Estimated by a model fitted to DFT

When HfH2(101) [I4/mmm] on a Nb4O5(100) [P4_2/nmc] substrate is calculated with ML-estimated r2SCAN+rVV10, the work of separation per unit area is 2.57 J/m2.
When Co2AlSi2(0001) [P-3m1] on a TaS2(0001) [P6_3/mmc] substrate is calculated with ML-estimated r2SCAN+rVV10, the work of separation per unit area is 1.04 J/m2.
We ran ML-estimated r2SCAN+rVV10 on Pm-3m YbPd(110) on Pm-3m KMgF3(100) (remark: this method failed a lab check: work of separation) and found that its work of separation per unit area is 0.87 J/m2.
When Fm-3m Pt(110) on F-43m LiZnN(110) is calculated with ML-estimated r2SCAN+rVV10 (remark: this method failed a lab check: work of separation), the work of separation per unit area is 2.9 J/m2.